Throughout this document, values are a machine-learned model's estimates of what the named functional would produce, not calculations or measurements. Some random noise has been added.

With the ML-estimated r2SCAN functional, the segregation energy (energy change on moving the dopant from inside the semiconductor to its most stable interface site) for the C_Ge substitutional defect at the interface of Ge(111) with an overlayer of Yb (remark: an idealized interface) works out to -1.4 eV.
The ML-estimated HSE06 interstitial trapping energy (energy before capture minus energy after, neutral charge states throughout) for the Li_i defect bound to a cluster of two N substituted next to a vacancy in Ge (Fd-3m) is about 2.1 eV.
System: Si (Fd-3m) containing a single Co interstitial attached to a single C4V defect; functional: ML-estimated HSE06; capture energy (drop in energy on adding one neutral interstitial to the neutral cluster): 1.6 eV.
Density functional theory with ML-estimated r2SCAN puts the interface segregation energy (lowest-energy interface site minus semiconductor bulk site) for the WSi2/Ge(001) heterointerface hosting the Te_Ge substitutional defect (remark: an idealized interface) at -1.93 eV.
ML-estimated HSE06 | one Ru atom in place of a host Zn atom in the first coordination shell of S at a site normally held by O in ZnO | defect binding energy (pair and separate parts all uncharged, positive means bound) | about 0.6 eV
This section concerns Rh(001) on corundum-type Ga2O3(11-20) with 14.3 atoms of C per square nanometre where the two meet (remark: this method failed a lab check: a work of adhesion's change between two substrates), whose work of adhesion (energy per area to part the interface into relaxed surfaces, leaving the impurity where the energy is lower) in ML-estimated r2SCAN+rVV10 is 1.1 J/m2.
With ML-estimated HSE06, the pair binding energy (energy of the isolated neutral defects minus that of the neutral pair) for Re on the Be sublattice next to a single Bi atom replacing O in BeO (P63mc) is 4.9 eV.
The value we adopt for the ML-estimated HSE06 binding energy of the Ni interstitial next to C at a site normally held by N in GaN (remark: all defects neutral) is about 3.5 eV.
If you need the relaxed separation energy per unit area for rock salt-type NbN(001) coated with Au(111), with a sheet density of 1.1e15 Mn atoms per cm² at the boundary (remark: not checked against measurements), ML-estimated r2SCAN gives 2.74 J/m².
Next is the LaSn3 (relaxed from COD 5910073)/Si(001) interface with Ni at an interstitial site (remark: an idealized interface), where ML-estimated r2SCAN puts the interfacial dopant segregation energy at -1.7 eV.
Question: For a single Au interstitial at an interface site in the GdSi2/Si(001) stack (remark: an idealized interface), what is the energy of segregation (dopant at the optimal interface site minus dopant in the semiconductor) in ML-estimated r2SCAN? Answer: -4.56 eV.
If ML-estimated r2SCAN is used for a single Sb atom replacing Si at the interface of AgZn on Si(111) (remark: an idealized interface), the resulting best-site segregation energy (interface minus semiconductor interior) is -1.3 eV.
For reference, the ML-estimated HSE06 neutral-pair binding energy for a complex of substitutional Sb on the O site and interstitial Mn at nearest-neighbour separation in bixbyite Y2O3 is 3.24 eV.
For an overlayer of Nb(110) on MgO(001) (rock salt structure) with S at 5.7 atoms per nm² at the buried interface (remark: not checked against measurements), we find the ML-estimated r2SCAN relaxed work of separation to be about 0.39 J/m2.
What does ML-estimated r2SCAN give for the segregation energy (dopant energy at the best interface site minus that inside the semiconductor) of one Co atom in an interstitial position sitting between the ScGe (CrB type) film and the Si(110) surface (remark: an idealized interface)? -3.3 eV.
In this work, the binding energy (cost of moving the two defects far apart, all species neutral) for the In_Sn substitutional defect with one Na atom in an interstitial position as its nearest neighbour in rutile SnO2 at the ML-estimated HSE06 level is 3.05 eV.
When a pair of adjacent defects in crystalline InGaZnO4, with Ga and Zn ordered in rows comprising the O vacancy and one Be atom in place of a host Zn atom is treated with ML-estimated HSE06, the pair binding strength (energy by which the neutral pair lies below its separate neutral constituents) is 0.53 eV.
